# Machine-learning estimates

At the ML model of the study of adsorption in HSE06 (starting from r²SCAN's structures) level, a (01-12)-oriented surface of lithium indate (LiInO2) (space group R-3m) shows an energy of adsorption of CO from the Heyd–Scuseria–Ernzerhof (HSE06) functional of -0.40 eV.

At the ML-RPBE level, the (001) surface of ScCo2PdPt9Sn3 (space group P4/mmm) shows an E_ads of OH (RPBE) of 0.41 eV.

According to ML-RPBE, MnCo3Ge2 (0 0 1) (space group P2/c) has an E_ads of CO (RPBE) of -1.53 eV.

At the ML-r2SCAN level, FePtPaO6 (10-12) (space group P-31c) shows a ΔE_H2O* (r2SCAN) of -1.45 eV.

According to an ML model of the study of adsorption in HSE06 (starting from r²SCAN+rVV10's structures), MgTlAs (1 0 0) (space group P2_1/m) has a sulfur adsorption energy calculated with the HSE06 hybrid functional of -0.08 eV.

At the ML-r2SCAN level, MgPt4Cu (0 1 0) (space group Cmmm) shows a hydrogen adsorption energy calculated with the r²SCAN functional of -0.56 eV.

At the ML-RPBE level, the (110) surface of Cu3TaSe2S2 (space group Cmm2) shows a nitrogen adsorption energy calculated with the RPBE functional of 1.88 eV.

At the ML-r2SCAN level, the (110) surface of Fe4RhPt (space group F-43m) shows a nitrogen adsorption energy calculated with the r²SCAN functional of -0.73 eV.

At the ML model of the study of adsorption in HSE06 (starting from r²SCAN's structures) level, the (111) surface of YScGe2 (space group Pmma) shows a nitrogen adsorption energy calculated with the HSE06 hybrid functional of -0.72 eV.

According to an ML model of the study of adsorption in HSE06 (starting from r²SCAN's structures), Hf2TaRh2 (11-20) (space group R-3m) has a hydrogen adsorption energy calculated with the HSE06 hybrid functional of -1.09 eV.

According to an ML model of the study of adsorption in HSE06 (starting from r²SCAN's structures), Y2RuAlC (1 1 3) (space group P4/mmm) has an energy of adsorption of CO from the Heyd–Scuseria–Ernzerhof (HSE06) functional of -2.27 eV.

According to ML-RPBE, CaZnSi (0 0 1) (space group P4/nmm) has an E_ads of OH (RPBE) of -0.90 eV.

According to an ML model of the study of adsorption in HSE06 (starting from r²SCAN+rVV10's structures), La2BeHfTe6 (1 0 2) (space group P2_1/c) has an energy of adsorption of CO from the Heyd–Scuseria–Ernzerhof (HSE06) functional of -0.67 eV.

According to ML-RPBE, Ti6N7 (10-13) (space group P-3m1) has an oxygen adsorption energy calculated with the RPBE functional of -0.39 eV.

According to ML-r2SCAN, Nb2Au3 (0 1 5) (space group Immm) has a carbon adsorption energy calculated with the r²SCAN functional of 1.68 eV.

At the ML model of the study of adsorption in HSE06 (starting from r²SCAN's structures) level, the (110) surface of LiCuSbO4 (space group Imma) shows an energy of adsorption of OH from the Heyd–Scuseria–Ernzerhof (HSE06) functional of 1.13 eV.

At the ML model of the study of adsorption in HSE06 (starting from r²SCAN's structures) level, CuAlSi2O6 (1 0 2) (space group P2_1/m) shows a fluorine adsorption energy calculated with the HSE06 hybrid functional of -0.22 eV.

According to ML-BEEF-vdW, on RPBE's structures, ZnZrN2 (11-20) (space group P3m1) has an O adsorption energy (BEEF-vdW) of 0.85 eV.

At the ML-RPBE level, TiMn4Ga8 (1 0 0) (space group I4/mmm) shows an oxygen adsorption energy calculated with the RPBE functional of -0.57 eV.

At the ML-r2SCAN level, Mg9Ni4Au5Sb9 (1 0 0) (space group I-4m2) shows a hydrogen adsorption energy calculated with the r²SCAN functional of -0.33 eV.

According to an ML model of the study of adsorption in HSE06+D4 (starting from r²SCAN's structures), ZnPt7Sc8Te8 (1 0 1) (space group P1) has a ΔE_ads of H (HSE06-D4) of -0.60 eV.

According to ML-RPBE, V5Al11 (2 1 0) (space group P4mm) has a nitrogen adsorption energy calculated with the RPBE functional of -1.51 eV.

According to ML-RPBE, Na6HgTe3 (1 0 1) (space group I4/mmm) has an E_ads of CO (RPBE) of -0.05 eV.

At the ML-r2SCAN level, BaMg2Mn5ZnSi4 (1 4 1) (space group Imm2) shows a hydrogen adsorption energy calculated with the r²SCAN functional of -0.65 eV.

According to ML-RPBE, PrPtSi (0 1 0) (space group Pnma) has an oxygen adsorption energy calculated with the RPBE functional of -1.88 eV.

At the ML model of the study of adsorption in HSE06+D4 (starting from r²SCAN's structures) level, Ac3GaO6 (1 0 0) (space group Cmc2_1) shows a ΔE_ads of F (HSE06-D4) of -0.31 eV.

According to ML-r2SCAN, YMgAl3 (1 0 0) (space group Cmcm) has a ΔE_NH3* (r2SCAN) of -1.04 eV.

At the ML-RPBE level, Lu3Ir3Co (0 1 0) (space group Cmcm) shows a hydrogen adsorption energy calculated with the RPBE functional of -0.69 eV.

At the ML-RPBE level, the (112) surface of PdSiP (space group P4/nmm) shows an E_ads of CH3 (RPBE) of 0.20 eV.

According to ML-r2SCAN, Y8RhIn3 (10-10) (space group P6_3mc) has a hydrogen adsorption energy calculated with the r²SCAN functional of -1.25 eV.

According to ML-RPBE, Ni6Zn3Al2Cu3 (1 1 0) (space group Ia-3) has a hydrogen adsorption energy calculated with the RPBE functional of -0.44 eV.

At the ML-BEEF-vdW, on RPBE's structures level, Nb3Mg (10-11) (space group P6_3/mmc) shows an O adsorption energy (BEEF-vdW) of -2.60 eV.